Machine-learning estimates, not calculations

Task: estimate the ML-r2SCAN result for interstitial Pd carrying total charge 0 in polar orthorhombic HfO2.
Answer: migration energy 1.21 eV

Task: estimate the ML-estimated HSE06 result for the Mn_Ga-S_N complex in wurtzite GaN.
Answer: binding energy (positive if they attract) (Mn_Ga(0) + S_N(+1) → Mn_Ga–S_N(+1)) 0.48 eV